Estimates, from a fitted model

SrScSi4N7's ML-estimated incompressibility is 223 GPa.

C2 Hf1    ML-estimated modulus of compression    160 gigapascals

Does anyone have the ML-estimated polycrystalline bulk modulus of Mn2 Ni1 O2 S2 Sr2 handy?
It's 60 GPa.

pretty sure the ML-estimated bulk modulus K of PdCO3 (space group R-3c) is 59 GPa